single-layer zirconium diselenide/rhodium(111) interface; ML-r2SCAN+rVV10 with HSE06 band edges (remark: this method failed a lab check); n-type Schottky barrier 0.41 eV
BaPt2S4 in P2_1/m; ML-r2SCANh; clamped-ion dielectric permittivity ε(∞) 7.23
KLaCdCl6 in P-31c; ML-r2SCAN+rVV10; B_0 19.1 GPa
NiGa on 4H-SiC(0001); ML-r2SCAN; interfacial energy 1.63 J/m2